Task: estimate the ML-r2SCAN result for the (103) surface of ThZrSc5As5 (space group P4mm).
Answer: surface energy 1.11 J/m2

Task: estimate the ML-r²SCAN+rVV10 result for a Mg5 Se1 Te4(1 0 1) slab (space group #139) (from the bulk band edges).
Answer: ionization potential 5.18 eV

Task: estimate the ML-r2SCAN result for ZnB12C2 (space group Imma) (temperature: 300).
Answer: mean lattice thermal conductivity with one isotope of each element at 300 K by the Boltzmann equation in r2SCAN 23.3 W/(m K)

Q: What does ML-r2SCAN give for a lanthanum nitride(0 1 0) slab (space group #12)?
A: The surface energy is 0.82 J/m2.

Q: What does ML-r²SCAN+rVV10 give for a dilute Al solute in Bi (space group C2/m)?
A: The heat of solution from its element is 0.59 eV.

Task: estimate the ML-r²SCAN+rVV10 with HSE06 band edges result for N substituting for Te (N_Te) in Ba1 Ca1 Te4 (space group #125) (at the defect's most favorable μ limit) (remark: further charges may be stable).
Answer: formation energy with Fermi level in mid gap 3.55 eV

Q: What does ML-r²SCAN+rVV10 with HSE06 band edges give for a TaB (001) (Cmcm)/Cu2SiSe3 (010) (Cc) Schottky contact (remark: this method failed a lab check)?
A: The electron barrier is 0.67 eV.

Q: What does ML-HSE06 give for Ag1 F11 Pd2 (space group #72)?
A: The estimated band gap is 1.08 eV.

Q: What does ML-r2SCAN give for H1 N1 Y3 (space group #221) (remark: without LO-TO splitting)?
A: The highest zone-center phonon is 605 cm-1.

Q: What does ML-r²SCAN and r²SCAN+rVV10 give for Br2 Hf3 In2 Mo2 O13 (space group #14)?
A: The electronic permittivity is 5.09.

Q: What does ML-r2SCAN give for SrNiF5 (space group C2/c) (remark: without LO-TO splitting)?
A: The highest zone-center phonon is 624 cm-1.

Task: estimate the ML-r²SCAN+rVV10 result for an Ag2 Ge1 Hg1 Se3 Te1(3 1 -1) slab (space group #8).
Answer: surface energy 0.39 J/m2

Task: estimate the ML-r2SCAN result for Ni4 O3 (space group #187).
Answer: mean linear thermal expansion at 300 K 11.3 ppm/K

Task: estimate the ML-r2SCAN result for a-ZrO2 with a crystalline HfWC2 overlayer (remark: a learned potential made the glass; this method failed a lab check).
Answer: effective work function 3.90 eV

Q: What does ML-r²SCAN+rVV10 give for a bilayer of Ni2Te (remark: this method failed a lab check)?
A: The work of separation is 0.492 J/m².

Q: What does ML-r²SCAN+rVV10 give for In2 S1 Te2 (space group #44)?
A: The shear modulus is 13.8 GPa.